Estimated by a model fitted to DFT

| crystal | space group | system | method | remark | result |
|---|---|---|---|---|---|
| wurtzite AlN | P63mc | Be_Al substitution paired with an extra, interstitial nitrogen atom | ML-HSE06 | - | pair binding energy at total charge +1 2.02 eV |
| BN | F-43m | substitutional Ca on the B sublattice paired with substitutional Sb on the B sublattice | estimated HSE06 | shallow levels aren't counted | E(0/-1) − E_VBM 4.38 eV |
| monoclinic Ga2O3 | - | B in place of one Ga atom paired with substitutional Mo on the Ga sublattice | surrogate HSE06 | - | binding energy (positive if they attract) (B_Ga(0) + Mo_Ga(0) → B_Ga–Mo_Ga(0)) 0.17 eV |
| HfZrO4 | Pc | 1NN complex of a single S atom replacing O with La occupying one Zr site, an ordered alloy | ML-estimated HSE06 | shallow levels aren't counted | ε(+7/+5) referenced to the valence band edge 0.64 eV |
| rutile SnO2 | P42/mnm | Sr at a site normally held by Sn next to the Te-on-O substitution | ML-estimated HSE06 | - | binding energy (positive if they attract) (Fermi level at the conduction band's bottom) 0.55 eV |
| alpha-quartz SiO2 | P3221 | Cd_Si-F_i complex | surrogate HSE06 | - | binding energy evaluated at the conduction band's bottom -1.15 eV |
| monoclinic HfO2 | - | Be on Hf's site next to Mn on Hf's site | estimated HSE06 | - | binding energy (positive if they attract) (Be_Hf(-2) + Mn_Hf(-3) → Be_Hf–Mn_Hf(-5)) -0.87 eV |
| 2H-MoS2 | P63/mmc | nearest-neighbour pair of interstitial Li and La at a site normally held by Mo | surrogate HSE06 | - | Fermi-level-dependent binding energy at the conduction band's bottom 0.46 eV |
| zinc-blende ZnSe | - | substitutional Mg on the Zn sublattice paired with W on the Zn site | ML-HSE06 | - | complex binding energy, Mg_Zn(0) + W_Zn(0) → Mg_Zn–W_Zn(0) 0.12 eV |
| monoclinic ZrO2 | P21/c | interstitial K with the O vacancy as its nearest neighbour | estimated HSE06 | - | binding energy of the complex formed via v_O(-1) + K_i(0) → v_O–K_i(-1) 1.06 eV |
| germanium | - | Fe_Ge + V_Ge complex carrying total charge -2 | estimated r2SCAN | - | migration barrier 1.04 eV |
| quartz-type GeO2 | - | nearest-neighbour configuration of the N interstitial and Cd at a site normally held by Ge | ML-estimated HSE06 | - | complex binding energy for total charge 0 2.8 eV |
| ceria (CeO2) | Fm-3m | O vacancy adjacent to Y substituting for Ce | estimated HSE06 | shallow levels aren't counted | ε(+2/+1) − E_V 0.52 eV |
| bulk 2H-WSe2 | - | Ga on Se's site next to Ta on W's site | ML-HSE06 | - | binding energy for all-neutral constituents 0.64 eV |
| BeO | - | Br in interstitial configuration, q = -1, wurtzite | ML-estimated HSE06 | - | rate-limiting migration barrier 0.93 eV |
| zinc-blende AlAs | F-43m | F on As's site next to F on As's site | estimated HSE06 | - | binding energy for all-neutral constituents 1.17 eV |
| orthorhombic Si2N2O | - | N vacancy paired with a Be interstitial | ML-estimated HSE06 | - | equilibrium binding energy at the valence band's top -1.75 eV |
| Cu2O | Pn-3m | +3 state of La on interstitial sites, cuprite | ML-predicted HSE06 | - | activation energy for migration 0.87 eV |
| YF3 | - | Se_F bound to a nearest-neighbour F vacancy with charge 0, orthorhombic | ML-estimated r2SCAN | - | kinetic barrier to long-range diffusion 1.54 eV |
| InGaZnO4 | - | Fe_int with charge +1, ordered crystalline | ML-predicted r2SCAN | - | migration barrier 0.39 eV |
| silicon | - | vacant Si site next to a Cr atom at an interstitial site | ML-estimated HSE06 | - | binding energy at E_F = mid-gap 2.3 eV |
| hexagonal La2O3 | - | single Cu interstitial and In at a site normally held by La side by side | ML-HSE06 | shallow levels aren't counted | E(-1/-2) − E_VBM 4.97 eV |
| LiTaO3 | - | interstitial Pt atom with charge +2, rhombohedral | ML-estimated r2SCAN | - | energy barrier for diffusion (excluding formation) 2.16 eV |
| zinc-blende GaAs | - | Ag on the Ga site paired with a Te atom occupying an As site | surrogate HSE06 | - | complex binding energy for total charge 0 0.58 eV |
| cubic Sc2O3 | - | complex of Ba on the Sc site and Sr on the Sc site | surrogate HSE06 | - | binding energy for all-neutral constituents 0.69 eV |
| 3C-SiC | - | substitutional Be on the Si site adjacent to the Ba_C substitutional defect | ML-predicted HSE06 | shallow levels aren't counted | E(0/-1) − E_VBM 1.92 eV |
| C | Fd-3m | Na interstitial directly beside a single In atom replacing C | ML-HSE06 | shallow levels aren't counted | transition level for +1/0 relative to the VBM 0.75 eV |
| α-Al2O3 | R-3c | Li at an Al site paired with interstitial O | ML-predicted HSE06 | - | energy released by the reaction Li_Al(-2) + O_i(-2) → Li_Al–O_i(-4) -0.89 eV |
| rhombohedral YOF | - | Te_int carrying total charge -2 | ML-HSE06 | - | hopping barrier for long-range diffusion 1.68 eV |
| ZB InP | - | complex of B replacing an In atom and Sn replacing an In atom | surrogate HSE06 | - | binding energy in the neutral charge state -0.03 eV |
| bixbyite In2O3 | - | Hf on In's site next to interstitial N | estimated HSE06 | shallow levels aren't counted | transition level for +1/0 relative to the VBM 1.66 eV |
| zinc-blende CdTe | - | substitutional Al on the Cd sublattice paired with Si at a Cd site | ML-HSE06 | - | complex binding energy, Al_Cd(+1) + Si_Cd(+2) → Al_Cd–Si_Cd(+3) -0.41 eV |